Estimated by a model fitted to DFT

{"compound": "tetragonal TaTe4(100)/orthorhombic VB(010) junction", "method": "ML-estimated r2SCAN+rVV10", "W_sep [J/m^2]": 2.29}
{"compound": "hexagonal TaS2(0001)/hexagonal NbAu2(10-11) junction", "method": "ML-estimated r2SCAN+rVV10", "W_sep [J/m^2]": 1.47}
{"compound": "R-3m MoB2(10-14) on Pnma YCuS2(100)", "method": "ML-estimated r2SCAN+rVV10", "remark": "this method failed a lab check: work of separation", "W_sep [J/m^2]": 1.42}
{"compound": "hexagonal BaAgP(10-12)/monoclinic As2Se3(010) junction", "method": "ML-estimated r2SCAN+rVV10", "W_sep [J/m^2]": 0.9}